Compound	Theory	Remark	Energy of formation ΔEf [eV/atom]
amorphous Zr87Te13 oxide	ML-r²SCAN+rVV10	a learned potential made the glass	-3.31
amorphous Ge46Sb20Te34	ML-r²SCAN+rVV10	a learned potential made the glass	0.10
a-Bi0.37Sc0.23Ti0.23Ta0.17O1.785	ML-r²SCAN+rVV10	a learned potential made the glass	-2.72
amorphous Hf84S13Ge3 oxide	ML-r²SCAN+rVV10	a learned potential made the glass	-3.46
a-Sn0.68Mg0.19Al0.13O1.745	ML-r²SCAN+rVV10	a learned potential made the glass	-2.09
amorphous Y56B24Ni9Nb11	ML-DFT (r2SCAN)	a learned potential made the glass	-0.06
amorphous Zn59Se41 oxide	ML-r²SCAN+rVV10	a learned potential made the glass	-1.44
amorphous Pt70Si30 oxynitride with 18% N	ML-r²SCAN+rVV10	a learned potential made the glass	-1.56